These calculated values have been blurred a little, so none is exact.

The solute–vacancy binding energy Eb (Eb > 0 for attraction) that approximate r²SCAN assigns to diffusion of Ir-site Ga via Ir vacancies in fcc iridium is about 0.05 eV.
According to approximate r2SCAN+rVV10 with HSE06 band edges, the ΔEc (GdNbO₄ relative to SnO₂) for the GdNbO₄(110) (C2/c)/SnO₂(100) (P4₂/mnm) heterojunction (remark: 4f levels left out) equals about 3.07 eV.
For the Gibbs free energy of grain boundary segregation for Zr in Pt at 850 K, the approximate r²SCAN value is 0.02 eV.
Our approximate r2SCAN+rVV10 with HSE06 band edges estimate of the ΔEv (KLaTe₂ relative to Nb₂O₅) for the KLaTe₂(0001) (R-3m)/Nb₂O₅(100) (C2/c) heterojunction is 4.0 eV.
The table lists the approximate r²SCAN transition level ε(0/-2) measured from the VBM for the Zr_Hf-Oᵢ complex in ferroelectric orthorhombic hafnium oxide as 1.73 eV.
Next is a CaFI/arsenene van der Waals heterostructure, where approximate r2SCAN+rVV10 with HSE06 band edges puts the ΔEc (CaFI relative to arsenene) at 1.47 eV.
Here the Gibbs free energy of grain boundary segregation for Sc in Pd at 900 K is given by approximate r²SCAN as about 0.20 eV.
Using approximate HSE, we find that the binding energy of the complex (energy cost of separating the pair) for neutral pair from neutral constituents for the Be_Si-Ga_Si complex in 4H-silicon carbide is -0.35 eV.
Approximate r²SCAN | diffusion of Nb-site Re via Nb vacancies in bcc niobium | single-vacancy formation energy | about 2.71 eV
For In0.5625Ga0.4375As/GaAs0.6875Sb0.3125 on InP(001), approximate HSE06+SOC gives the ΔEv (In₀.₅₆₂₅Ga₀.₄₃₇₅As relative to GaAs₀.₆₈₇₅Sb₀.₃₁₂₅) as -0.4 eV.
Approximate r2SCAN (Ansatz, relaxing) predicts the segregation energy normalized by the number of defects for a Σ19(331) boundary in copper with sulfur replacing the host atom at the spacious site in a cell enlarged 2-fold to be -0.54 eV.
For a system consisting of Ag diffusing interstitially in α-quartz silica (charge state +1), the approximate r²SCAN three-dimensional diffusion barrier (upper limit) is 0.79 eV.
The short answer is that the approximate r²SCAN lowest energy found at a separation of 4.31 Å relative to the nearest-neighbor pair (charge state +2) for F on O's site next to Zr on In's site in bixbyite In2O3 (Ia-3) is about -0.26 eV.
The metastable transition level ε(+7/+6) measured from the VBM that approximate r²SCAN assigns to the C_O-Ta_Hf complex in monoclinic hafnium oxide (P2₁/c) (remark: C_O–Ta_Hf(+7) may not be converged) is about 1.28 eV.
For crystalline Zr₃HfC₄ on amorphous ZrO₂, with 7 interfacial O atoms per nm² (remark: a learned potential made the glass), the approximate r²SCAN unrelaxed work of adhesion is 2.59 J m⁻².
According to approximate r²SCAN, the segregation energy normalized by the number of defects for a Σ11(332) grain boundary in rhodium with carbon occupying interstitial position 1 equals about -0.32 eV.
Estimated peak energy of the highest guest-atom jump for Al migration by the vacancy mechanism in SiC (F-43m, 3C, on Si's site, paired with a vacancy of Si, charge -2, unpaired electrons: 3) (remark: The lowest form has the vacancy as far from the guest as the definition allows, so they may repel, and be kept together only by the definition; If the spin changes on the way, to 1 unpaired electrons, the barrier in r2SCAN could be as low as 3.68 eV; If the spin changes on the way, to 1 unpaired electrons, the barrier in HSE06 could be as low as 3.61 eV) (approximate HSE): 3.09 eV.
